# Learned estimates of DFT results for possibly hypothetical materials (not first-principles results)

formula & space group & functional & Debye temperature from the first moment of the phonon density of states [K] \\
\hline
LuB$_3$O$_6$ & P2$_1$/c & ML-DFT-r2SCAN & 1192 \\
In$_2$CaGeO$_6$ & R3 & ML-DFT-r2SCAN & 673 \\
Cr$_4$AlMoS$_8$ & F$\bar{4}$3m & ML-DFT-r2SCAN & 498 \\
Ga$_6$Mg$_2$Ca$_2$Te$_3$S$_{10}$ & P$\bar{3}$m1 & ML-r2SCAN+rVV10 & 384 \\
V2NiO4 & C2/c & ML-r2SCAN+U & 713 \\
RhNa$_2$H$_5$ & Pnma & ML-DFT-r2SCAN & 1420 \\
MoAgIO$_6$ & P6$_3$22 & ML-DFT-r2SCAN & 650 \\
Sb$_2$OF$_4$ & P2$_1$/m & ML-r2SCAN+rVV10 & 488 \\
WRuCoTi & F$\bar{4}$3m & ML-DFT-r2SCAN & 350 \\
LiAg3S2 & Fd-3m & ML-DFT-r2SCAN & 284 \\
vanadium dioxide & P4/ncc & ML-r2SCAN+U & 787 \\
Zn$_5$Sr$_4$As$_8$ & P$\bar{3}$ & ML-r2SCAN+rVV10 & 260 \\
RuNiF6 & R-3 & ML-r2SCAN+U & 586 \\
Nb$_2$Fe & Immm & ML-DFT-r2SCAN & 320 \\
Ga$_2$Ca$_3$ & P4/mbm & ML-DFT-r2SCAN & 248 \\
ScAs & P-6m2 & ML-DFT-r2SCAN & 357 \\
barium zinc oxysulfide & Cmc2$_1$ & ML-DFT-r2SCAN & 396 \\
YAg3S3 & R-3 & ML-DFT-r2SCAN & 268 \\
beryllium diphosphide & P6$_3$/mmc & ML-r2SCAN+rVV10 & 720 \\
MgSc2ON2 & P21/m & ML-DFT-r2SCAN & 731 \\
Nb$_{11}$In$_5$O$_{30}$ & Aea2 & ML-r2SCAN+U & 658 \\
Ga$_8$HfY$_3$Sr$_6$ & P4/nmm & ML-DFT-r2SCAN & 217 \\
MnSc2O4 & Pnma & ML-r2SCAN+U & 663 \\
Sc$_6$As$_7$N & P6$_3$/mmc & ML-DFT-r2SCAN & 381 \\
In$_4$Ga$_2$O$_9$ & P$\bar{3}$c1 & ML-DFT-r2SCAN & 655 \\
VGeO$_3$ & Pmn2$_1$ & ML-r2SCAN+U & 754 \\
Ba$_7$AlLa$_6$O$_{18}$ & R$\bar{3}$ & ML-DFT-r2SCAN & 426 \\
BeNaKF$_4$ & I23 & ML-DFT-r2SCAN & 601 \\
C$_3$H$_4$KN$_7$O & P2$_1$ & ML-r2SCAN+rVV10 & 1818 \\
IrAgTeO$_6$ & P$\bar{3}$1c & ML-DFT-r2SCAN & 670 \\
SnCu$_2$GaCdS$_6$ & I$\bar{4}$2m & ML-r2SCAN+rVV10 & 382 \\
ordered HgSn$_{0.5}$Si$_{0.5}$P$_2$ & I$\bar{4}$ & ML-DFT-r2SCAN & 424 \\